Machine-learning estimates, not calculations

{"formula": "HfO2", "sg": "Pca21", "case": "Al substituting for Hf next to S on the O site", "xc": "surrogate HSE06", "remark": "shallow levels aren't counted", "+1/-1 charge-state transition energy above the VBM [eV]": 2.38}